Output of a DFT surrogate for known or invented materials (not first-principles results).

ML-r2SCAN+rVV10 predicts that tetragonal silicon monoselenide (SiSe) (No. 138) has a hole mass of 0.54 m_e.
ML-r2SCAN meta-GGA gives monoclinic Hf$_{4}$B$_{3}$ (No. 14) a formation energy of -0.67 eV per atom.
ML-r2SCAN meta-GGA gives the PtSi/BeTe (001) interface an interface energy of 0.94 J/m².
ML-r2SCAN meta-GGA gives a Ru$_{3}$N gate electrode on a-SiO$_{2}$ (remark: a learned potential made the glass) a unrelaxed work of separation of 0.71 J/m².
an ML model of a learned potential gives a-Ge$_{36}$As$_{23}$Se$_{41}$ a density of 4.57 g/cm³.
ML-r2SCAN meta-GGA predicts that orthorhombic K$_{3}$IO$_{5}$ (No. 63) (remark: without LO-TO splitting) has a highest zone-center phonon frequency of 783 cm⁻¹.
ML-r2SCAN meta-GGA predicts that the (0001) surface of BaSc2N3 (P-3m1) has a work function of 2.06 eV.
ML-r2SCAN meta-GGA predicts that orthorhombic In$_{24}$TaV$_{7}$O$_{56}$ (No. 42) (temperature: 300) has a mean lattice thermal conductivity with one isotope of each element at 300 K by the Boltzmann equation in r2SCAN of 2.68 W/(m K).
ML-r2SCAN+rVV10 predicts that amorphous Si52Pt48 oxynitride with 22% N (remark: a learned potential made the glass) has a density of 5.51 g/cm³.
ML-HSE06 hybrid DFT predicts that Ba2TiLa2(La2) (Pbcn) has a formation energy of 0.13 eV per atom.
an ML model of a dielectric-dependent hybrid with spin–orbit coupling predicts that a LaScO$_{3}$/NaTa$_{0.25}$Nb$_{0.75}$O$_{3}$ heterostructure, strained to SrTiO$_{3}$ (001) (remark: this method failed a lab check) has an electron barrier from the first layer into the second of -2.88 eV.
ML-r2SCAN+rVV10 predicts that 1L PtS$_{2}$ on a Cu (111) electrode has a unrelaxed work of separation of 1.34 J/m².
ML-r2SCAN+rVV10 predicts that Rb2IrSBr2F8 (P21/c) has a hole mass of 13.5 m_e.
ML-HSE06 with spin–orbit coupling gives Al0.0625Ga0.9375As0.6875P0.3125/In0.1875Ga0.8125As0.5P0.5 on GaAs(110) (remark: this method failed a lab check) an electron barrier from the first layer into the second of -0.07 eV.
ML-r2SCAN+U predicts that NaBaCrF6 (P312) has a hole mass of 41 m_e.
ML-r2SCAN+U gives triclinic Cu$_{3}$Ta$_{7}$O$_{19}$ (No. 1) a mean electron effective mass of 1.24 electron masses.
ML-r2SCAN meta-GGA gives K-doped Ni at 550 K a free energy of segregation to grain boundaries of -2.01 eV.
ML-r2SCAN meta-GGA gives CuZnIn (Imma) a shear modulus of 36.5 GPa.
ML-r2SCAN meta-GGA predicts that the YRh$_{5}$/ZnSe (001) interface has an interface energy of -0.45 J/m².
ML-HSE06 hybrid DFT predicts that orthorhombic MnTa$_{2}$S$_{4}$ (No. 58) has an estimated band gap of 0.22 eV.
ML-r2SCAN meta-GGA predicts that CoHgPt3 (Imma) has a shear modulus of 53 GPa.
ML-DD-r2SCANH with spin-orbit coupling gives CaTi4O9 (P4/n) an estimated band gap of 5.73 eV.
ML-HSE06 with spin–orbit coupling gives an In$_{0.625}$Al$_{0.375}$As/Cd$_{0.4375}$Mg$_{0.5625}$S$_{0.375}$Se$_{0.625}$ heterostructure, strained to GaSb (001) (remark: this method failed a lab check) an electron barrier from the first layer into the second of 0.34 eV.
ML-HSE06 hybrid DFT predicts that monoclinic CsMgFeH$_{7}$ (No. 5) has an estimated band gap of 3.68 eV.
ML-r2SCAN+U+rVV10 and HSE06 predicts that monoclinic V$_{2}$Cr$_{2}$FeF$_{14}$ (No. 5) has a static dielectric constant of 6.25.
ML-r2SCAN meta-GGA predicts that a (010)-oriented surface of monoclinic Ge$_{2}$Al$_{2}$O$_{7}$ (No. 15) (from the bulk band edges) has an ionization potential of 8.08 eV.
an ML model of a dielectric-dependent hybrid with spin–orbit coupling gives β-Al0.75Ga1.25O3/β-Al0.75In0.25GaO3 on β-Ga2O3(010) (remark: this method failed a lab check) an electron barrier from the first layer into the second of -0.26 eV.
ML-HSE06 hybrid DFT gives a (100)-oriented surface of cubic calcium selenide (CaSe) (No. 225) (from the bulk band edges) an ionization potential of 5.19 eV.
an ML model of a learned potential predicts that a-Si$_{0.58}$La$_{0.39}$Mg$_{0.03}$O$_{1.57}$N$_{0.137}$ has a density of 4.18 g/cm³.
ML-r2SCAN+rVV10 with HSE06 band edges predicts that Pt$_{3}$Sn (111) on monoclinic tungsten trioxide-type WO$_{3}$ (001) has an electron barrier of 0.34 eV.
ML-r2SCAN meta-GGA gives La5Pb3S (P63/mcm) a shear modulus of 32.0 GPa.
ML-r2SCAN meta-GGA gives orthorhombic Y$_{2}$TeSe$_{2}$O$_{6}$ (No. 57) a shear modulus of 38.5 GPa.